Approximate values: calculated results with some random noise added.

The upper bound on the migration barrier (in all three dimensions) obtained with approximate DFT (r2SCAN) for Va_N-mediated S_N diffusion in orthorhombic disilicon dinitride oxide (doubly positive) (remark: At the highest saddle the closed shell isn't the lowest electronic state) is about 6.56 eV.
We consider La on the Hf site next to a vacant O site (La_Hf–Va_O) in hafnium orthosilicate (HfSiO4) (I4_1/amd), for which the approximate hybrid DFT (HSE06) metastable transition level below conduction band (0/-1) is 3.9 eV.
What does approximate hybrid DFT (HSE06) give for the metastable transition level below conduction band (-1/-2) of Si on the Sc site next to a vacant Sc site (Si_Sc–Va_Sc) in cubic scandium(III) oxide? 4.3 eV.
The segregation energy (from the interior of Si) for interstitial Na at the GaP/Si(001) interface (1.69×10¹⁴ cm⁻²), according to approximate hybrid DFT (HSE06), is about 0.01 eV.
The approximate hybrid DFT (HSE06) result for the binding energy (positive if they attract) (between neutral defects) of N on the O site next to a H interstitial defect (N_O–H_i) in alpha-aluminium oxide (R-3c) is about 5.47 eV.
The approximate hybrid DFT (HSE06) functional places the binding energy (positive if they attract) (Fermi level at the conduction band's bottom) for N on the O site next to Sr on the Hf site (N_O–Sr_Hf) in monoclinic hafnium dioxide (P2_1/c) at about -0.75 eV.
Based on approximate DFT (r2SCAN), the solute-vacancy binding energy (positive if they attract) for Ti migration by the vacancy mechanism in Rh (Fm-3m, fcc, on Rh's site, paired with a vacancy of Rh) is estimated at -0.12 eV.
When interstitial Li at the Ge/Si(110) interface (1.59×10¹⁴ cm⁻²) is treated with approximate DFT (r2SCAN), the segregation energy (from the interior of Ge) is 0.0 eV.
For a system consisting of C on B's site next to Si on B's site in BN (F-43m), the approximate hybrid DFT (HSE06) binding energy (positive if they attract) (between neutral defects) is 2.90 eV.
Entry for Ti on the Hf site next to Y on the Zr site (Ti_Hf–Y_Zr) in ordered Hf0.5Zr0.5O2 (Pc, ordered arrangement of the alloy atoms): approximate hybrid DFT (HSE06) transition level above valence band (-2/-3) = 5.30 eV.
As for the S impurity in Au at T = 600 K, the free energy of segregation to grain boundaries with approximate DFT (r2SCAN) comes out at -0.91 eV.
For substitutional B on the Al or In site at the In0.5Al0.5As/InP(001) heterointerface (1.43×10¹⁴ cm⁻²), approximate DFT (r2SCAN) gives the segregation energy (from the interior of InP) as -0.14 eV.
For Al on the Zr site next to Sc on the Hf site (Al_Zr–Sc_Hf) in ordered Hf0.5Zr0.5O2 (Pc, ordered arrangement of the alloy atoms) (remark: Al_Zr–Sc_Hf(+2) can rearrange into a lower defect; the host may rearrange around Al_Zr–Sc_Hf(+2); Al_Zr–Sc_Hf can rearrange into a lower defect; the host may rearrange around Al_Zr(+1); the host may rearrange around Sc_Hf(+1)), the binding energy (positive if they attract) (Al_Zr(+1) + Sc_Hf(+1) → Al_Zr–Sc_Hf(+2)) at the approximate hybrid DFT (HSE06) level of theory is 1.5 eV.
